Surrogate-model predictions

At the ML-r²SCAN+rVV10 level, cubic Laves phase NdPt2(111) on fcc Cu(111) shows a W_sep of 2.89 J/m^2.
At the ML-r²SCAN+rVV10 level, hexagonal GaN(11-20) on tetragonal SrWO4(001) shows a W_sep of 1.5 J/m^2.
At the ML-r²SCAN+rVV10 level, Bi(0001)/molybdenum disilicide-type WSi2(001) (remark: this method has passed no lab check, and failed one on pairs that react) shows a W_sep of 1.03 J/m^2.
At the ML-r²SCAN+rVV10 level, trigonal ZrTe2(0001) on Nowotny–Juza LiZnP(110) (remark: this method failed a lab check: work of separation) shows a W_sep of 0.36 J/m^2.
According to ML-r²SCAN+rVV10, R-3m HgIn(01-12) on Fd-3m NdPt2(111) has a W_sep of 2.37 J/m^2.
According to ML-r²SCAN+rVV10, CsCl-type YAg(100) on tetragonal BaS3(001) (remark: this method failed a lab check: work of separation) has a W_sep of 3.97 J/m^2.
According to ML-r²SCAN+rVV10, hexagonal Zr5Si3(0001) on orthorhombic NiGe(101) has a W_sep of 3.86 J/m^2.
According to ML-r²SCAN+rVV10, cubic YPt3(110) on monoclinic NbSb2(001) has a W_sep of 3.81 J/m^2.
According to ML-r²SCAN+rVV10, Pb(001)/B-terminated aluminium diboride-type AlB2(0001) (remark: this method has passed no lab check, and failed one on pairs that react) has a W_sep of 1.25 J/m^2.
According to ML-r²SCAN+rVV10, hexagonal SrAg5(0001) on hexagonal MoS2(0001) (remark: this method failed a lab check: work of separation) has a W_sep of 0.93 J/m^2.
At the ML-r²SCAN+rVV10 level, cubic AgBr(111) on hexagonal CaIn2P2(0001) shows a W_sep of 0.96 J/m^2.
According to ML-r²SCAN+rVV10, cubic HfC(100) on hexagonal BaNiO3(11-20) (remark: this method failed a lab check: work of separation) has a W_sep of 1.62 J/m^2.
According to ML-r²SCAN+rVV10, hexagonal BeO(11-20) on cubic Rb2O(110) has a W_sep of 0.9 J/m^2.
At the ML-r²SCAN+rVV10 level, Mo(110)/rock salt-type KCl(110) (remark: this method failed a lab check: a work of adhesion's change between two substrates) shows a W_sep of 0.6 J/m^2.
According to ML-r²SCAN+rVV10, face-centered cubic Au(111) on monoclinic Lu2WO6(100) (remark: this method failed a lab check: work of separation) has a W_sep of 0.73 J/m^2.
At the ML-r²SCAN+rVV10 level, cubic LaMg(110) on D8m V5Si3(100) shows a W_sep of 2.79 J/m^2.
According to ML-r²SCAN+rVV10, tetragonal PdS(110) on cubic RuSi(110) has a W_sep of 2.11 J/m^2.
At the ML-r²SCAN+rVV10 level, hexagonal Mg(10-11) on defect chalcopyrite ZnAl2Te4(100) (remark: this method failed a lab check: work of separation) shows a W_sep of 0.75 J/m^2.
At the ML-r²SCAN+rVV10 level, monoclinic TaSb2(001) on orthorhombic TiGe2(010) shows a W_sep of 2.47 J/m^2.
At the ML-r²SCAN+rVV10 level, cubic ScAl3(111) on antifluorite Ir2P(111) shows a W_sep of 3.72 J/m^2.
According to ML-r²SCAN+rVV10, face-centered cubic Ag(100) on inverse perovskite Ti3InN(110) has a W_sep of 2.98 J/m^2.
At the ML-r²SCAN+rVV10 level, R-3c Ni3C(10-14) on P63mc Ru7B3(11-20) shows a W_sep of 4.72 J/m^2.
At the ML-r²SCAN+rVV10 level, Im-3m K(110) on Fm-3m PtIn2(111) shows a W_sep of 0.92 J/m^2.
According to ML-r²SCAN+rVV10, hexagonal Pt2Ge(10-10) on A15 Cr3Si(100) has a W_sep of 4.27 J/m^2.
At the ML-r²SCAN+rVV10 level, monoclinic Ni3Sn4(001) on tetragonal Ba2CaWO6(110) (remark: this method failed a lab check: work of separation) shows a W_sep of 0.91 J/m^2.
At the ML-r²SCAN+rVV10 level, Sr(001) on Li2O(111) (antifluorite structure) (remark: this method failed a lab check: a work of adhesion's change between two substrates) shows a W_sep of 0.27 J/m^2.
According to ML-r²SCAN+rVV10, trigonal CaCd2P2(0001) on cubic Rb2SnCl6(111) has a W_sep of 0.48 J/m^2.
According to ML-r²SCAN+rVV10, R-3m NaTlO2(10-14) on I4/mmm Sr2ZnN2(001) has a W_sep of 0.88 J/m^2.
At the ML-r²SCAN+rVV10 level, Fddd RuAl2(001) on Pnma GeSe(100) shows a W_sep of 1.04 J/m^2.
At the ML-r²SCAN+rVV10 level, CsCl-type VTc(100) on cubic CoAl(110) shows a W_sep of 4.23 J/m^2.
At the ML-r²SCAN+rVV10 level, cubic LaMg2(111) on face-centered cubic Ag(100) shows a W_sep of 2.15 J/m^2.
At the ML-r²SCAN+rVV10 level, Pbcn W2C(101) on Fm-3m ThO2(111) (remark: this method failed a lab check: work of separation) shows a W_sep of 1.98 J/m^2.